Estimates, from a fitted model

# ML-estimated enthalpy of formation [eV/atom]; ML-estimated volume per atom [Å³]
Cs<sub>4</sub>ThC<sub>4</sub>O<sub>10</sub> is -2.14, 18.76
Np<sub>2</sub>O<sub>23</sub>Sb<sub>6</sub>W<sub>3</sub> is -2.09, 14.18
In<sub>3</sub>Np is -0.33, 24.4
strontium plutonate (SrPuO<sub>3</sub>) is -3.45, 15.48
NpS2 is -1.84, 20.6
Na<sub>0.19</sub>Li<sub>1.81</sub>UO<sub>4</sub> is -2.92, 11.92
Th<sub>6</sub>Bi<sub>7</sub> is -0.80, 30.3
UNiS4 is -1.06, 19.10